{"formula": "Sc6MnFePd", "sg": "Amm2", "xc": "ML-r2SCAN", "bulk elastic modulus [GPa]": 69}
{"formula": "Mn15Ni6Pt4", "sg": "C2/m", "xc": "ML-r2SCAN", "bulk elastic modulus [GPa]": 137}
{"formula": "Mg2HfCa", "sg": "P4mm", "xc": "ML-r2SCAN", "bulk elastic modulus [GPa]": 39.5}
{"formula": "BiP2S6", "sg": "Fdd2", "xc": "ML-r2SCAN", "bulk elastic modulus [GPa]": 16.4}
{"formula": "LiAsTe", "sg": "Pnma", "xc": "ML-r2SCAN", "bulk elastic modulus [GPa]": 24.3}
{"formula": "NdNiY4", "sg": "Cmcm", "xc": "ML-r2SCAN", "bulk elastic modulus [GPa]": 42.7}
{"formula": "LiAl", "sg": "Fd-3m", "xc": "ML-r2SCAN", "bulk elastic modulus [GPa]": 50.1}
{"formula": "Y2RuRhZr", "sg": "P4/mmm", "xc": "ML-r2SCAN", "bulk elastic modulus [GPa]": 109}
{"formula": "Y4Hf7TiCo12", "sg": "P-3", "xc": "ML-r2SCAN", "bulk elastic modulus [GPa]": 121}
{"formula": "Sr3La3DyCu4S11", "sg": "P-1", "xc": "ML-r2SCAN+rVV10", "bulk elastic modulus [GPa]": 66}
{"formula": "NaLuTe2", "sg": "R-3m", "xc": "ML-r2SCAN+rVV10", "bulk elastic modulus [GPa]": 35.6}
{"formula": "Ta3NbBC3", "sg": "P-3m1", "xc": "ML-r2SCAN", "bulk elastic modulus [GPa]": 308}